Output of a DFT surrogate (not calculations).

Calculations on ScGaZr [P63/mmc] with ML-r2SCAN meta-GGA yield an absorption cross section per unit volume of a small sphere in water from 700 to 1350 nm of 5.21 μm²/μm³.
Calculations on AgMn(PO₄)₂ [C2/m, monoclinic] with ML-r2SCAN+U and HSE06 yield a frequency of the highest polar LO mode of 1185 1/cm.
Calculations on CuInGa₄Se₈ [P-42m, tetragonal] with ML-r2SCAN+rVV10 yield a frequency of the uppermost LO branch as q → 0 of 282 1/cm.
With ML-r2SCAN meta-GGA, we obtain for La₂Cu₂Ni₂GeAs₃ [R-3, rhombohedral] a degree of spin polarisation at the Fermi energy of -1 %.
Calculations on Hg₃LaS₄Br [P6₃mc, hexagonal] with ML-r2SCAN meta-GGA yield a largest squared thickness coupling factor of 1.79 %.
Calculations on MgRhTe3 [I4mm] with ML-r2SCAN meta-GGA yield an absorption cross section per unit volume of a small sphere in water from 700 to 1350 nm of 6.43 μm²/μm³.
Calculations on LaBO3 [P-1] with ML-r2SCAN meta-GGA yield a vibrational zero-point energy of 90 meV atom⁻¹.
With ML-r2SCAN meta-GGA, we obtain for T2 phase W₅SiB₂ a ΘD of 455 K.
Calculations on Fm-3m TaN(100) on Fd-3m Ge(110), fit 2 with ML-r2SCAN+rVV10 yield an interface dipole potential of -1.92 eV.
With ML-r2SCAN meta-GGA, we obtain for a neutral lithium vacancy (V_{Li}) in Li₃Nb₂Te₆Au₉ [Imm2, orthorhombic] a total magnetic moment difference (cell with one vacancy minus perfect cell) of -0.001 μ_B.
With ML-r2SCAN meta-GGA, we obtain for Hf₅Ti₁₅Zn₄Ru₁₆ [F-43m, cubic] an ε2^inter(5 eV) of 12.1.
With ML-r2SCAN meta-GGA, we obtain for Sr₂RhY₈ [P4/mmm, tetragonal] an ε2^inter(3 eV) of 7.35.
With ML-r2SCAN meta-GGA, we obtain for CaGaZn₂Si [Imm2, orthorhombic] (remark: probably metallic, and in good metals electrons carry most of the heat) a glass limit of κ_lat of 0.93 W/(m K).
Calculations on C₁₆H₁₄I₂N₂O₂ [P-1, triclinic] with ML-r2SCAN+rVV10 yield an estimated band gap volume deformation potential of 1.28 eV.
Calculations on the AgInTe₂ (001) [I-42d]/Al₂O₃ (0001) [R-3c] interface with ML-r2SCAN+rVV10 yield a closest atomic contact across the interface of 2.51 Å.
With ML-HSE06 hybrid DFT, we obtain for Tl₃NiCl₇ [P4/mbm, tetragonal] an estimated lowest direct bandgap of 2.19 eV.
Calculations on BaGa₂As₂ [Fddd, orthorhombic] with ML-r2SCAN+rVV10 yield an estimated derivative of the smallest direct gap with respect to ln V of -0.87 eV.
With ML-r2SCAN meta-GGA, we obtain for GaSi₃N₅ [F-43m, cubic] a specific heat at constant volume at 298 K of 0.570 J g⁻¹ K⁻¹.
Calculations on AsHfO₃ [P-31m, trigonal] (T/K = 300) with ML-r2SCAN meta-GGA yield a median mean free path Λ of thermal energy carriers of 52 nm.
With ML-r2SCAN meta-GGA, we obtain for BaAg₂Br₄ [I-42d, tetragonal] a r2SCAN Eg w/o SOC of 2.63 eV.
With ML-r2SCAN meta-GGA, we obtain for Ni₆NbBi₅ [Cmmm, orthorhombic] a product of resistivity and electron mean free path along the most favourable axis of 12.2 ×10⁻¹⁶ Ω m².
With ML-r2SCAN+rVV10, we obtain for Si₂₂H₂₈SbN₄O₆ [P-1, triclinic] a speed of longitudinal sound waves of 4.02 km s⁻¹.
Calculations on Mg₂ZrAg₃AuS₆ [I4/mmm, tetragonal] with ML-r2SCAN+rVV10 yield a phonon free energy at 600 K of -175 meV atom⁻¹.
Calculations on Ca5Nb4O15 [P-3c1] with ML-r2SCANh, of the electrons alone, at long wavelengths yield a refractive index (RI) of 2.09.